largely disordered La/a-Al2O3 interface / ML-r2SCAN meta-GGA (remark: a learned potential made the glass; this method failed a lab check) / effective work function: 3.36 eV
a-SiO2/a-HfO2 interface with Y–Lu oxide interlayer (cation ratio 75:25) / ML-r2SCAN meta-GGA (remark: a learned potential made the glass; this method failed a lab check; the HfO2 is largely crystalline) / threshold shift: -0.348 V